Q: What does ML-r2SCAN meta-GGA give for CoOs3Si6 (P-4c2)?
A: The bulk modulus is 220 GPa.

Task: estimate the ML-r2SCAN meta-GGA result for CaY6TcSi8O28 (P1).
Answer: bulk modulus 114 GPa

Task: estimate the ML-r²SCAN+U result for Li4CrNbW2O12 (P1).
Answer: bulk modulus 142 GPa

Task: estimate the ML-r2SCAN meta-GGA result for Pb2CdSeO6 (Cccm).
Answer: bulk modulus 98 GPa

Q: What does ML-r2SCAN meta-GGA give for HfZr7Fe7Po8Se (P2_1)?
A: The bulk modulus is 74 GPa.

Task: estimate the ML-r²SCAN+rVV10 result for Y6Ni3Ge4Sb8 (I4/mmm).
Answer: bulk modulus 84 GPa

Task: estimate the ML-r2SCAN meta-GGA result for LaMg6Ag4 (P-6m2).
Answer: bulk modulus 56 GPa

Q: What does ML-r²SCAN+rVV10 give for Li3AgIr2Se4 (Pmn2_1)?
A: The bulk modulus is 72 GPa.

Task: estimate the ML-r2SCAN meta-GGA result for Mn2V5Si5Sn3 (I-43m).
Answer: bulk modulus 122 GPa

Task: estimate the ML-r2SCAN meta-GGA result for LaMnO(AsO4) (P-1).
Answer: bulk modulus 87 GPa

Task: estimate the ML-r²SCAN+U result for B2Ni8O11 (P-1).
Answer: bulk modulus 200 GPa

Task: estimate the ML-r²SCAN+rVV10 result for SrTeSb (Cmmm).
Answer: bulk modulus 40 GPa